Approximate values from a learned model for known or invented materials (not first-principles results)

We ran ML-r²SCAN on BaSi(AsO4)2 (C2/m) and found that its static permittivity is 9.7.

We ran ML-r2SCAN on a learned potential's paths on Ag migration by the vacancy mechanism in AgBSeS (R-3m) (path: the easiest) and found that its migration barrier is 0.16 eV.

We ran ML-r2SCAN+rVV10 on the (10-11) surface plane of germanium dibromide (GeBr2) (P-3m1) (from the bulk band edges) and found that its ionization potential is 6.30 eV.

We ran ML-r2SCAN+rVV10 on melt-quenched amorphous (Y2O3)0.538(CaO)0.462 (remark: a learned potential made the glass) and found that its density is 4.45 g/cm³.

We ran ML-r²SCAN on Y3CuZn8 (R3m) and found that its shear modulus is 34.7 GPa.

We ran ML-HSE06 on La substituting for Pb (La_Pb) in lead(II) oxide (PbO) (Pbcm) (remark: further charges may be stable) and found that its transition level above valence band (+1/0) is 3.03 eV.

We ran ML-r2SCAN+rVV10 on Ca3In2As4 (C2/m) and found that its mean electron mass is 0.250 electron masses.

When an a-Ti0.7Si0.3O1.22N0.52/gallium nitride stack is calculated with ML-r2SCAN with hybrid band edges (remark: a learned potential made the glass; this method failed a lab check), the electron barrier is 0.69 eV.

We ran ML-r2SCANh on Gd8(N3)N4F11 (C2/m) and found that its electronic permittivity is 3.54.

We ran ML-r2SCAN+rVV10 with HSE06 band edges on nickel (111) on top of sodium arsenide (10-10) (remark: this method failed a lab check) and found that its electron barrier is -0.25 eV.

When the β-Al1.25In0.25Ga0.5O3–β-Al1.5In0.25Ga0.25O3 heterointerface, pseudomorphic on β-Al0.75Ga1.25O3(010) is calculated with an ML model of a dielectric-dependent hybrid + spin-orbit coupling (remark: this method failed a lab check), the electron barrier from the first layer into the second is 0.23 eV.

When Mg2HgSSe2 (C222) is calculated with ML-HSEsol, the energy of formation is -1.06 eV per atom.

When the Ti2Ga/silicon (110) contact is calculated with ML-r2SCAN with HSE06 band edges (remark: this method failed a lab check), the electron barrier is 0.31 eV.

We ran ML-PBEsol+U on Y2Ni2O5 (Pbam) (remark: without LO-TO splitting) and found that its top optical phonon is 654 cm⁻¹.

When a Zn antisite on the Ag site (Zn_Ag) in AgZnAlS3 (Cm) (under the most favorable growth conditions for the defect) is calculated with ML-r2SCAN+rVV10 with HSE06 band edges (remark: further charges may be stable), the formation energy with Fermi level in mid gap is 0.51 eV.

When AuSc2 (P-62m) is calculated with ML-r²SCAN, the bulk modulus is 92 GPa.